Estimates for ideal, clean interfaces

Ta(110) (Im$\bar{3}$m) deposited on CrN(100) (Fm$\bar{3}$m) by ML-estimated r2SCAN+rVV10 (remark: this method failed a lab check: work of separation) -> work of separation per unit area 2.6 J m-2
P-3m1 Ag2BaS2(0001) on P41212 TeO2(101) by ML-estimated r2SCAN+rVV10 -> work of separation per unit area 0.5 J m-2
Ta$_3$Al$_2$C(110) (P4$_1$32) deposited on BaMgF$_4$(010) (Cmc2$_1$) by ML-estimated r2SCAN+rVV10 (remark: this method failed a lab check: work of separation) -> work of separation per unit area 0.8 J m-2
Pm-3n Nb3Au(110) on I41/amd WB(001) by ML-estimated r2SCAN+rVV10 -> work of separation per unit area 4.8 J m-2
Pb(100) (Fm$\bar{3}$m) deposited on Ni$_3$Ge(111) (Pm$\bar{3}$m) by ML-estimated r2SCAN+rVV10 -> work of separation per unit area 1.9 J m-2
P63/mmc ZrNi3(0001) on Im-3m Ta(110) by ML-estimated r2SCAN+rVV10 -> work of separation per unit area 4.6 J m-2
Ba$_3$SnO(100) (Pm$\bar{3}$m) deposited on CoGe(001) (C2/m) by ML-estimated r2SCAN+rVV10 -> work of separation per unit area 2.1 J m-2
P42/mnm MnF2(100) on Fm-3m CaS(100) by ML-estimated r2SCAN+rVV10 -> work of separation per unit area 0.6 J m-2
MoSi$_2$(110) (I4/mmm) deposited on Ag$_3$AsS$_4$(010) (Pmn2$_1$) by ML-estimated r2SCAN+rVV10 (remark: this method failed a lab check: work of separation) -> work of separation per unit area 1.5 J m-2
Pd(001)/LaInO$_3$(100) interface by ML-estimated r2SCAN+rVV10 (remark: this method failed a lab check: a work of adhesion's change between two substrates) -> interface separation energy 1.7 J m-2
Ti$_2$AlC(0001) (P6$_3$/mmc) deposited on Cr$_5$B$_3$(101) (I4/mcm) by ML-estimated r2SCAN+rVV10 -> work of separation per unit area 5.2 J m-2
Mn$_2$Au(001) (I4/mmm) deposited on PrOCl(001) (P4/nmm) by ML-estimated r2SCAN+rVV10 (remark: this method failed a lab check: work of separation) -> work of separation per unit area 0.5 J m-2